| Compound | Space group | Functional | Elastic constant (C12) [GPa] |
|---|---|---|---|
| monoclinic V3Ru5CuGe | Cm | ML-r²SCAN | 183 |